# ML estimates for known or invented materials (not simulated directly)

Ca2P2Te6 [No. 14] by ML-r²SCAN+rVV10 -> bulk modulus B 27.3 GPa